Output of a DFT surrogate:

With ML-r2SCAN, we obtain for amorphous silicon strontium oxynitride (Si0.92Sr0.08O1.568N0.234) (remark: a learned potential made the glass) a formation energy of -2.65 eV/atom.
With ML-r2SCAN+rVV10, we obtain for amorphous Hf50La45Zr5 oxide (remark: a learned potential made the glass) a Young's modulus of 108 GPa.
With ML-r2SCAN+rVV10, we obtain for MgH2C4AsO4 (space group Cmce) a mean electron mass of 4.5 m_e.
Calculations on IIrO4 (space group Pnma) with ML-r2SCAN+U yield a bulk modulus of 76 GPa.